These calculated values have been blurred a little, so none is exact

According to approximate HSE06, the nearest-neighbour pair of Y at a site normally held by Hf and Al at a site normally held by Hf in monoclinic HfO2 has a Fermi-level-dependent binding energy at mid-gap of 0 eV.